Machine-learning estimates, not calculations

crystal & functional & remark & work of separation W$_{sep}$ [J/m^2] \\
\hline
P6/mmm yttrium diboride (11-20)/P4$_{2}$/mnm dititanium nitride (111) junction & ML-r²SCAN+rVV10 & - & 3.1 \\
I4/mcm Hf$_{2}$Ge(101)/R-3m thorium(IV) nitride (0001) junction & ML-r²SCAN+rVV10 & this method failed a lab check: work of separation & 2.2 \\
Pm-3m FeNi$_{3}$(100)/I-42m silver zinc tin sulfide (001) junction & ML-r²SCAN+rVV10 & this method failed a lab check: work of separation & 2.8 \\
Ce(111) on HfSi2(101) (C49 structure) & ML-r²SCAN+rVV10 & this method has passed no lab check, and failed one on pairs that react & 2.9 \\